Machine-learning estimates for materials that may not exist (not calculations)

Calculations on Co₃Sb (P4/nmm) with ML-r2SCAN+rVV10 yield a magnitude of the spin polarization at the Fermi level of 43.5 %.

Calculations on Zr₆NiZn₂ (P-62m) with ML-DFT (r2SCAN) yield a shear wave velocity of 2.51 km s⁻¹.

Calculations on Pd₅Ge (Cmmm) with ML-DFT (r2SCAN) yield a minimum principal-axis bare plasma energy ħω_p,min of 4.05 eV.

Calculations on the (111) Ca₆Te₅S surface (C2/m) (from the bulk band edges) with ML-hybrid DFT (HSE06) yield an electron affinity of 2.83 eV.